Rough figures, taken from calculations and perturbed at random

HfO2 in Pca21, substitutional Zr on the Hf site immediately neighbouring Y at a site normally held by Hf by approximate HSE06 (remark: the host may rearrange around Y_Hf(+1)) → pair binding energy at total charge +1 -0.38 eV
wurtzite GaN in P63mc, one Be atom in an interstitial position and Mn on the Ga sublattice side by side by approximate HSE06 → binding energy (Fermi level at the valence band's top) -1.07 eV